Estimated by a model fitted to DFT

Task: estimate the estimated r2SCAN+rVV10 result for Fm-3m Al(110) on Pm-3m TiIr3(100).
Answer: interfacial work of separation 5.59 J/m^2

Q: What does estimated r2SCAN+rVV10 give for a tetragonal V3B2(100)/orthorhombic In4Se3(010) stack (remark: this method failed a lab check: work of separation)?
A: The interfacial work of separation is 2.03 J/m^2.

Task: estimate the estimated r2SCAN+rVV10 result for a hexagonal WC(11-20)/trigonal SiO2(10-11) stack (remark: this method failed a lab check: work of separation).
Answer: interfacial work of separation 2.69 J/m^2

Task: estimate the estimated r2SCAN+rVV10 result for a TaN(11-20) [P-6m2]/hexagonal Mg(10-10) stack.
Answer: interfacial work of separation 2.98 J/m^2

Task: estimate the estimated r2SCAN+rVV10 result for a cubic ScB12(110)/rock-salt NdTe(100) stack.
Answer: interfacial work of separation 2.06 J/m^2

Task: estimate the estimated r2SCAN+rVV10 result for a cubic Fe4N(100)/C15 NdPt2(110) stack.
Answer: interfacial work of separation 3.57 J/m^2

Task: estimate the estimated r2SCAN+rVV10 result for Fm-3m Al(111) on P63/mmc Sr(10-10).
Answer: interfacial work of separation 1.44 J/m^2